Estimated by a model fitted to DFT

1. cubic NiAl(110)/tetragonal LaCuOSe(100): ML-r²SCAN+rVV10 (remark: this method failed a lab check: work of separation) interface separation energy 1.55 J/m2
2. cubic YZn(111)/hexagonal Os(0001): ML-r²SCAN+rVV10 interface separation energy 3.73 J/m2
3. orthorhombic Ru5Si3(100)/cubic HoRh(111): ML-r²SCAN+rVV10 interface separation energy 4.11 J/m2
4. cubic YbPd(111)/hexagonal Nb2AlC(0001): ML-r²SCAN+rVV10 interface separation energy 3.36 J/m2
5. cubic YPt3(111)/orthorhombic Ag2SO4(001): ML-r²SCAN+rVV10 (remark: this method failed a lab check: work of separation) interface separation energy 2.1 J/m2
6. cubic NdSb(100)/cubic NiMnSb(110): ML-r²SCAN+rVV10 interface separation energy 1.36 J/m2
7. monoclinic TaSe3(001)/hexagonal Re(10-11): ML-r²SCAN+rVV10 interface separation energy 2.71 J/m2
8. tetragonal Pd4Se(100)/monoclinic ZrTe3(001): ML-r²SCAN+rVV10 interface separation energy 1.69 J/m2
9. Pnma FeB(210) on P-6m2 MoP(10-11): ML-r²SCAN+rVV10 interface separation energy 3.35 J/m2
10. P63/mcm Nb5N6(10-12) on P4/mbm Hf3Si2(110): ML-r²SCAN+rVV10 interface separation energy 3.88 J/m2
11. P4/mmm FeNi(100) on Im-3m Cs(110): ML-r²SCAN+rVV10 interface separation energy 0.95 J/m2
12. tetragonal ZrO2(100)/cubic CuI(110): ML-r²SCAN+rVV10 interface separation energy 0.52 J/m2